crystal & theory & remark & ideal work of separation (W$_{sep}$) [J/m2] \\
\hline
NiSi$_2$(111) deposited on Ni$_3$Si(111) & ML-r²SCAN+rVV10 & this method failed a lab check & 3.35 \\
SrTiO$_3$(110) deposited on TaON(100) & ML-r²SCAN+rVV10 & this method failed a lab check & 2.01 \\